These calculated values have been blurred a little, so none is exact

Formula; Case; Functional; Binding energy (positive if they attract) (La_Hf(-1) + Nb_Hf(0) → La_Hf–Nb_Hf(-1)) [eV]
monoclinic HfO2; first-neighbour pair formed by La at a site normally held by Hf and Nb substituting for Hf; approximate HSE06; 0.62